Surrogate-model predictions

| Compound | Space group | Case | Theory | Result |
|---|---|---|---|---|
| monoclinic ZrO2 | - | As on the Zr site paired with a Ta_Zr substitution | ML-HSE06 | binding energy at E_F = mid-gap 0.06 eV |
| monoclinic HfO2 | P21/c | complex of the Hf vacancy and substitutional Re on the Hf site at nearest-neighbour separation | surrogate HSE06 | binding energy of the neutral pair 4.48 eV |
| wurtzite GaN | - | Ti_Ga substitutional defect with substitutional S on the N site as its nearest neighbour | surrogate HSE06 | binding energy (positive if they attract) (S_N(+1) + Ti_Ga(+1) → S_N–Ti_Ga(+2)) -0.55 eV |
| 4H-SiC | - | nearest-neighbour pair of the B-on-Si substitution and substitutional F on the C site | ML-HSE06 | binding energy of the complex formed via B_Si(-1) + F_C(+2) → B_Si–F_C(+1) 2.53 eV |
| α-Al2O3 | - | nearest-neighbor pair of a Zn atom occupying an Al site and a Sr atom occupying an Al site | ML-HSE06 | binding energy with pair and constituents neutral 0.77 eV |